Estimates for ideal, clean interfaces

Ti2GaN (0001)/Ni2In3 (01-11); ML-r²SCAN+rVV10; work of separation: 3.3 J/m²
RbDyS2 (10-11)/tetragonal BaTiO3 (100); ML-r²SCAN+rVV10; work of separation: 0.9 J/m²
Ta (100)/Cu3Au (110); ML-r²SCAN+rVV10; work of separation: 4 J/m²
InGaSb2 (001) [zincblende (100)]/Cu2CdSnS4 (001); ML-r²SCAN+rVV10; work of separation: 0.5 J/m²
Co2MnGe (100)/Ho (10-10); ML-r²SCAN+rVV10; work of separation: 3.8 J/m²
Fm-3m TaC(100) on Fm-3m LaSe(100); ML-r²SCAN+rVV10; work of separation: 1.5 J/m²
YSi (111)/MgV2O6 (001); ML-r²SCAN+rVV10 (remark: this method failed a lab check: work of separation); work of separation: 1.7 J/m²
InOF (100)/BeF2 (10-11); ML-r²SCAN+rVV10; work of separation: 1.2 J/m²
TaN (10-10) [P-6m2]/NdCd (111); ML-r²SCAN+rVV10; work of separation: 2 J/m²
Ti3InN (111)/Pd3Sn (111); ML-r²SCAN+rVV10; work of separation: 3.8 J/m²
TiAl3 (101)/hexagonal MoTe2 (0001); ML-r²SCAN+rVV10 (remark: this method failed a lab check: work of separation); work of separation: 0.8 J/m²
R-3m Y2C(0001) on P42/mnm CrO2(110); ML-r²SCAN+rVV10; work of separation: 4.7 J/m²